Estimated by a model fitted to DFT

## YSi2 (001) (I41/amd) deposited on CdSe (100) (F-43m)
ML-r2SCAN+rVV10 results
remark: this method failed a lab check: work of separation
work of separation: 0.95 J/m²

## AlN (10-10) (P63mc) deposited on Na2HgO2 (001) (I4/mmm)
ML-r2SCAN+rVV10 results
work of separation: 1.06 J/m²

## interface between Ba (110) and MoSi2 (101)
ML-r2SCAN+rVV10 results
remark: this method has passed no lab check, and failed one on pairs that react
work of separation: 2.05 J/m²

## LaRu2 (111) (Fd-3m) deposited on LaCd (100) (Pm-3m)
ML-r2SCAN+rVV10 results
work of separation: 2.64 J/m²

## Fm-3m Co2MnSi(211) on P63/mmc TaS2(0001)
ML-r2SCAN+rVV10 results
work of separation: 1.61 J/m²

## NbGa3 (101) (I4/mmm) deposited on CaGeN2 (110) (I-42d)
ML-r2SCAN+rVV10 results
remark: this method failed a lab check: work of separation
work of separation: 1.97 J/m²

## ZrTe (10-11) (P-6m2) deposited on TaAs2 (20-1) (C2/m)
ML-r2SCAN+rVV10 results
work of separation: 2.49 J/m²

## P63/mmc VP(10-10) on Pa-3 ZnSe2(100)
ML-r2SCAN+rVV10 results
remark: this method failed a lab check: work of separation
work of separation: 1.45 J/m²

## Co2FeSi (111) (Fm-3m) deposited on ZrB12 (111) (Fm-3m)
ML-r2SCAN+rVV10 results
work of separation: 5.49 J/m²

## Pd2Si (10-10) (P-62m) deposited on LaP (100) (Fm-3m)
ML-r2SCAN+rVV10 results
remark: this method failed a lab check: work of separation
work of separation: 1.8 J/m²

## I4/mcm CuAl2(110) on Fm-3m Co2MnSn(111)
ML-r2SCAN+rVV10 results
work of separation: 3.97 J/m²

## Ga(010) on Pd-ended PdCoO2(0001) (delafossite structure)
ML-r2SCAN+rVV10 results
remark: this method has passed no lab check, and failed one on pairs that react
work of separation: 4.11 J/m²